Estimates for ideal, clean interfaces

## I4/m Ti5Se4(100) on C2/m ZnV2O6(001)
ML-predicted r2SCAN+rVV10 results
remark: this method failed a lab check: work of separation
work of separation: 0.9 J/m²

## MoC (10-10) (P-6m2) grown on HgI2 (001) (P42/nmc)
ML-predicted r2SCAN+rVV10 results
remark: this method failed a lab check: work of separation
work of separation: 0.4 J/m²

## Fe (111) (Im-3m) grown on ZrOS (100) (P213)
ML-predicted r2SCAN+rVV10 results
remark: this method failed a lab check: work of separation
work of separation: 2.1 J/m²

## Fddd TiGe2(010) on Pm-3m YB6(111)
ML-predicted r2SCAN+rVV10 results
work of separation: 1.8 J/m²

## Bi (0001)/WB (110) (α-MoB type) interface
ML-predicted r2SCAN+rVV10 results
remark: this method has passed no lab check, and failed one on pairs that react
work of separation: 1 J/m²

## CoSi2 (111) (Fm-3m) grown on ThTe (110) (Pm-3m)
ML-predicted r2SCAN+rVV10 results
work of separation: 2.2 J/m²

## Pd(001) on Ta-ended Ta2AlC(0001) (211 MAX structure)
ML-predicted r2SCAN+rVV10 results
remark: this method has passed no lab check, and failed one on pairs that react
work of separation: 5.7 J/m²

## RbYS2 (10-11) (R-3m) grown on KHoS2 (10-11) (R-3m)
ML-predicted r2SCAN+rVV10 results
work of separation: 1.1 J/m²

## PaAs (100) (Fm-3m) grown on CaCd2P2 (10-11) (P-3m1)
ML-predicted r2SCAN+rVV10 results
remark: this method failed a lab check: work of separation
work of separation: 1.3 J/m²

## Ba (110)/LiAlO2 (100) (γ-LiAlO2 type) interface
ML-predicted r2SCAN+rVV10 results
remark: this method failed a lab check: a work of adhesion's change between two substrates
work of separation: 0.4 J/m²

## Zr5Te6 (10-10) (P-3m1) grown on Lu (0001) (P63/mmc)
ML-predicted r2SCAN+rVV10 results
work of separation: 2 J/m²

## K3P (0001) (P63/mmc) grown on Nb2O5 (100) (C2/c)
ML-predicted r2SCAN+rVV10 results
work of separation: 0.7 J/m²

## P6/mmm LaCu2(0001) on F-43m ZnS(111)B
ML-predicted r2SCAN+rVV10 results
remark: this method failed a lab check: work of separation
work of separation: 1.8 J/m²

## MgB2 (10-10) (P6/mmm) grown on MnS (100) (Fm-3m)
ML-predicted r2SCAN+rVV10 results
remark: this method failed a lab check: work of separation
work of separation: 1.5 J/m²

## Fddd TiSi2(010) on R-3 BaSnF6(11-20)
ML-predicted r2SCAN+rVV10 results
remark: this method failed a lab check: work of separation
work of separation: 0.6 J/m²

## Pm-3m LaZn(110) on P4/mmm PdHg(101)
ML-predicted r2SCAN+rVV10 results
work of separation: 2.2 J/m²